Surrogate-model predictions for known or invented materials

formula & space group & case & theory & remark & (+/0) CTL above the VBM [eV] \\
\hline
Nb2NiRuSn2 & I-42d, no. 122 & Sb at the Sn position (Sb_Sn) & ML-r2SCAN with HSE06 band edges & further charges may be stable & 0.57 \\
Ba3In2MoO9 & P-3m1, no. 164 & native In interstitial (In_i) & ML-HSE & further charges may be stable & 2.85 \\